{"formula": "MoAlS₄", "sg": "Cmmm", "xc": "ML-DFT-r2SCAN", "remark": "probably metallic, and in good metals electrons carry most of the heat", "amorphous limit of the lattice thermal conductivity [W/m·K]": 0.89}